Rough figures, taken from calculations and perturbed at random

monoclinic HfO2 in P21/c, nearest-neighbour pair of one W atom in place of a host Hf atom and one C atom in place of a host O atom by approximate HSE06 (remark: C_O–W_Hf can rearrange into a lower defect) → stabilization energy of the pair in C_O(-2) + W_Hf(+1) → C_O–W_Hf(-1) 1.82 eV
diamond cubic Si, complex of the Zn-on-Si substitution and a single Li interstitial at nearest-neighbour separation by approximate HSE06 → binding energy for all-neutral constituents 2.02 eV